Machine-learning estimates for materials that may not exist (not first-principles results)

V(110) on SnO2-ended BaSnO3(001) (cubic perovskite structure) by ML-r2SCAN+rVV10 with HSE06 band edges => electron barrier -0.72 eV